- Ge1 P1 Ru2 Y1 (I4mm, No. 107), (103) face: an ML model of the study of adsorption in HSE06+D4 (starting from r2SCAN's structures) chlorine adsorption energy E$_{ads}$ at the HSE06-D4 level -2.06 eV
- Gd2TeO6 (P212121), (120) surface: an ML model of the study of adsorption in HSE06+D4 (starting from r2SCAN's structures) hydrogen adsorption energy E$_{ads}$ at the HSE06-D4 level -1.63 eV
- Ru1 Zr3 (I$\bar{4}$2m, No. 121), (101) face: ML-r2SCAN DFT-r2SCAN adsorption energy of atomic hydrogen -1.19 eV
- Ac3 Ge8 Pd1 (P$\bar{3}$1m, No. 162), (11$\bar{2}$2) face: ML-RPBE CO adsorption energy (RPBE) -0.45 eV
- Cu1 Ni2 Pu2 (P4/mbm, No. 127), (201) face: ML-RPBE OOH adsorption energy (RPBE) 2.21 eV
- Ca1 O3 Pt1 (Pnma, No. 62), (001) face: ML-RPBE RPBE ΔE$_{ads}$(*H) -1.26 eV
- Al4 Mn11 (P4$_{2}$/mnm, No. 136), (100) face: ML-r2SCAN DFT-r2SCAN adsorption energy of atomic hydrogen -0.74 eV
- Hf2 N1 S1 (R$\bar{3}$m, No. 166), (10$\bar{1}$4) face: an ML model of the study of adsorption in HSE06+D4 (starting from r2SCAN's structures) hydrogen adsorption energy E$_{ads}$ at the HSE06-D4 level -0.65 eV
- B4 Fe13 Ni2 Ta2 Zr3 (P$\bar{6}$m2, No. 187), (0001) face: ML-r2SCAN DFT-r2SCAN adsorption energy of atomic fluorine -2.00 eV
- Cu1 Ga1 Si1 (P$\bar{1}$, No. 2), (011) face: ML-r2SCAN DFT-r2SCAN adsorption energy of atomic nitrogen -0.05 eV
- B2 Ir3 Zn1 (C2/m, No. 12), (100) face: ML-RPBE RPBE ΔE$_{ads}$(*N) 0.21 eV
- Hf1 N2 Sc1 (P4/mmm, No. 123), (110) face: an ML model of the study of adsorption in HSE06 (starting from r2SCAN's structures) E$_{ads}$(H) from HSE06 -0.18 eV
- Os5ZnSi4 (P4/mmm), (001) surface: an ML model of the study of adsorption in HSE06+D4 (starting from r2SCAN's structures) oxygen adsorption energy E$_{ads}$ at the HSE06-D4 level -0.01 eV
- SmScSeS2 (Pna21), (110) surface: an ML model of the study of adsorption in HSE06+D4 (starting from r2SCAN+rVV10's structures) HSE06-D4 adsorption energy of CO -0.62 eV
- Gd1 In1 Pt2 (P6$_{3}$/mmc, No. 194), (10$\bar{1}$2) face: ML-RPBE CH$_{3}$ adsorption energy (RPBE) 0.78 eV
- Pa3 Te1 (Pm$\bar{3}$m, No. 221), (211) face: ML-RPBE RPBE ΔE$_{ads}$(*O) -2.62 eV